| crystal | symmetry | theory | result |
|---|---|---|---|
| InCo₇Pd₁₄ | I4/mcm | ML-r2SCAN, from the Fermi surface | mean plasma frequency 4.52 eV |
| Y₃RuIn₃Si₂ | P6̄ | ML-DFT-r2SCAN | plasma frequency 2.16 eV |
| Nb₁₀MoBi₅ | I422 | ML-DFT-r2SCAN | plasma frequency 2.48 eV |
| Ga₈Ir₂Au | C2/m | ML-DFT-r2SCAN | plasma frequency 4.33 eV |
| GeWO₄ | I4₁md | ML-DFT-r2SCAN | plasma frequency 1.45 eV |
| L21 MnRu₂Sn | - | ML-DFT-r2SCAN | plasma frequency 3.60 eV |
| Ho₃Pt₂Ga₉ | Immm | ML-DFT-r2SCAN | plasma frequency 3.56 eV |
| Dy4Tm2Ga24Fe3 | F-43m | ML-DFT-r2SCAN | plasma frequency 2.33 eV |
| HfCu₂Ga₉ | R3̄m | ML-DFT-r2SCAN | plasma frequency 5.21 eV |
| Mn₅Al₂Fe₅Co₂Ge₂ | Amm2 | ML-DFT-r2SCAN | plasma energy in r2SCAN 3.37 eV |
| MgNiPt2 | P4/mmm | ML-DFT-r2SCAN | plasma frequency 5.79 eV |
| YPd2As2 | P4/nmm | ML-DFT-r2SCAN | plasma frequency 3.97 eV |
| Ti₉In₄C₆ | P3m1 | ML-DFT-r2SCAN | plasma frequency 3.28 eV |
| La₂Gd₃Y₃Cu₄ | P4/mmm | ML-DFT-r2SCAN | plasma frequency 2.85 eV |
| Ba₂Au₅Si₂ | P4/mmm | ML-DFT-r2SCAN | plasma frequency 4.43 eV |
| Ca₄Y₅Mn₃Ru₃ | P6₃mc | ML-DFT-r2SCAN | plasma frequency 1.39 eV |